Surrogate-model predictions

germanium (Ge), pair made of the beryllium interstitial and the beryllium interstitial; surrogate hybrid DFT (HSE06); binding energy of the complex for Fermi energy at the conduction band edge (> 0 is attractive) 0.45 eV
silicon (Si), pair made of the copper interstitial and the sodium interstitial; ML-estimated hybrid DFT (HSE06); binding energy of the complex for neutral defects (> 0 is attractive) 0.37 eV
monoclinic HfO2 (P21/c), Cd on Hf's site next to F on O's site; estimated hybrid DFT (HSE06); binding energy of the complex for Cd_Hf^{-2} + F_O^{+1} -> (Cd_Hf-F_O)^{-1} (> 0 is attractive) 0.99 eV
monoclinic zirconia, pair made of zirconium-site carbon and zirconium-site potassium; surrogate hybrid DFT (HSE06); binding energy of the complex for C_Zr^{0} + K_Zr^{-3} -> (C_Zr-K_Zr)^{-3} (> 0 is attractive) 1.5 eV
zinc blende Si0.5Ge0.5, pair made of silicon-site antimony and the nickel interstitial, an ordered alloy; ML-hybrid DFT (HSE06); binding energy of the complex for Sb_Si^{+1} + Ni_i^{0} -> (Sb_Si-Ni_i)^{+1} (> 0 is attractive) 0 eV
wurtzite ZnO (P63mc), Lu on Zn's site next to Y on Zn's site; ML-hybrid DFT (HSE06); binding energy of the complex for neutral defects (> 0 is attractive) -0.43 eV
4H-silicon carbide, pair made of carbon-site gallium and carbon-site antimony; ML-estimated hybrid DFT (HSE06); binding energy of the complex for Ga_C^{0} + Sb_C^{+1} -> (Ga_C-Sb_C)^{+1} (> 0 is attractive) 0.29 eV
rhombohedral LaAlO3 (R-3c), Ta on La's site next to Ti on Al's site; estimated hybrid DFT (HSE06); binding energy of the complex for Ta_La^{+2} + Ti_Al^{+1} -> (Ta_La-Ti_Al)^{+3} (> 0 is attractive) -0.04 eV
ordered Hf0.5Zr0.5O2 (Pc), pair made of zirconium-site titanium and hafnium-site yttrium, an ordered alloy; estimated hybrid DFT (HSE06); binding energy of the complex for Fermi level at the host's own trapped hole's level (> 0 is attractive) 0.13 eV
gallium arsenide (GaAs), pair made of gallium-site strontium and a gallium-site vacancy; ML-predicted hybrid DFT (HSE06); binding energy of the complex for Fermi energy at the valence band edge (> 0 is attractive) 1.37 eV
β-gallium oxide, pair made of gallium-site molybdenum and oxygen-site silicon; estimated hybrid DFT (HSE06); binding energy of the complex for Mo_Ga^{+1} + Si_O^{+2} -> (Mo_Ga-Si_O)^{+3} (> 0 is attractive) 0.06 eV
quartz-type germanium dioxide, pair made of germanium-site aluminum and germanium-site cadmium; surrogate hybrid DFT (HSE06); binding energy of the complex for Al_Ge^{0} + Cd_Ge^{+1} -> (Al_Ge-Cd_Ge)^{+1} (> 0 is attractive) 1.22 eV
zinc-blende ZnSe (F-43m), Ca on Zn's site next to Ti on Zn's site; ML-hybrid DFT (HSE06); binding energy of the complex for Ca_Zn^{0} + Ti_Zn^{+2} -> (Ca_Zn-Ti_Zn)^{+2} (> 0 is attractive) 0.13 eV
zinc-blende AlAs (F-43m), B on Al's site next to Li on Al's site; ML-hybrid DFT (HSE06); binding energy of the complex for Fermi energy at the conduction band edge (> 0 is attractive) 0.06 eV
rutile titanium dioxide (P42/mnm), pair made of titanium-site niobium and titanium-site silicon; surrogate hybrid DFT (HSE06); binding energy of the complex for Nb_Ti^{+1} + Si_Ti^{+1} -> (Nb_Ti-Si_Ti)^{+2} (> 0 is attractive) 0.01 eV
bixbyite indium oxide, pair made of indium-site lanthanum and indium-site titanium; surrogate hybrid DFT (HSE06); binding energy of the complex for Fermi level at the host's own trapped hole's level (> 0 is attractive) 0 eV